Machine-learning estimates, not calculations

formula	symmetry	case	method	remark	result
sapphire (Al₂O₃)	-	Liᵢ–Ge(Al) pair	ML-predicted HSE06	shallow levels aren't counted	transition level below conduction band (-1/-2) 0.97 eV
3C-SiC	-	interstitial vanadium diffusion, q=+3	estimated r2SCAN	-	migration barrier 2.89 eV
HfO2	Pca21	Al on Hf's site next to interstitial K	estimated HSE06	-	binding energy (positive if they attract) (Al_Hf(-1) + K_i(+1) → Al_Hf–K_i(0)) 0.94 eV
HfZrO₄	Pc	W(Hf)–Cu(Hf) pair, an ordered alloy	ML-HSE06	shallow levels aren't counted	transition level above valence band (+1/0) 1.37 eV
monoclinic Ga₂O₃	-	Feᵢ–Hf(Ga) pair	ML-HSE06	-	binding energy (positive if they attract) (Hf_Ga(+1) + Fe_i(0) → Hf_Ga–Fe_i(+1)) 0.1 eV
α-quartz SiO₂	P3₂21	Nᵢ–C(O) pair	ML-predicted HSE06	shallow levels aren't counted	transition level above valence band (0/-1) 5.5 eV
wurtzite AlN	P6₃mc	Y(Al)–Na(Al) pair	ML-HSE06	-	binding energy (positive if they attract) (Na_Al(+1) + Y_Al(+1) → Na_Al–Y_Al(+2)) 0.17 eV
wurtzite GaN	P63mc	Br on N's site next to F on N's site	surrogate HSE06	-	binding energy (positive if they attract) (Br_N(+2) + F_N(+2) → Br_N–F_N(+4)) -1.42 eV
h-BN	-	Naᵢ–Mo(B) pair	ML-predicted HSE06	-	binding energy (positive if they attract) (Fermi level at the conduction band's bottom) 2.04 eV
diamond-cubic Ge	Fd3̄m	Zn(Ge)–As(Ge) pair	ML-HSE06	-	binding energy (positive if they attract) (As_Ge(+1) + Zn_Ge(-2) → As_Ge–Zn_Ge(-1)) 0.87 eV
2H-MoS2	P63/mmc	vacancy of Mo next to interstitial Li	surrogate HSE06	-	binding energy (positive if they attract) (Fermi level at mid-gap) 1.23 eV
m-ZrO₂	-	Se(O)–Al(Zr) pair	surrogate HSE06	-	binding energy (positive if they attract) (Al_Zr(-1) + Se_O(+2) → Al_Zr–Se_O(+1)) 1.97 eV
diamond cubic Si	-	Te(Si)–Ba(Si) pair	ML-HSE06	-	binding energy (positive if they attract) (Ba_Si(0) + Te_Si(+1) → Ba_Si–Te_Si(+1)) 1.71 eV
zinc-blende GaAs	-	Coᵢ–Ta(Ga) pair	ML-HSE06	shallow levels aren't counted	transition level below conduction band (+3/+2) 1.14 eV
InGaZnO4	P2/m	W on In's site next to interstitial K, an ordered alloy	estimated HSE06	-	binding energy (positive if they attract) (W_In(+2) + K_i(+1) → W_In–K_i(+3)) -0.57 eV